Neural-network predictions for possibly hypothetical materials (not first-principles results)

| compound | symmetry | system | theory | remark | result |
|---|---|---|---|---|---|
| YGaTeO6 | P-31c | (10-11) surface, from the bulk band edges | ML-r2SCAN | - | ionization potential (IP) 7.6 eV |
| In0.6875Al0.3125As0.9375Sb0.0625/In0.875Ga0.125As0.875Sb0.125 heterojunction on In0.375Ga0.625Sb(001) | - | - | ML-HSE06 + SOC | this method failed a lab check | band offset CBM(In0.875Ga0.125As0.875Sb0.125) − CBM(In0.6875Al0.3125As0.9375Sb0.0625) -0.3 eV |
| IrPuO4 | I41md | V(Ir)^{0}, Ir-rich limit | ML-r2SCAN | - | E_f 2.6 eV |
| MgMn6InSbO14 | P1 | - | ML-r²SCAN+U | - | shear elastic modulus 61 GPa |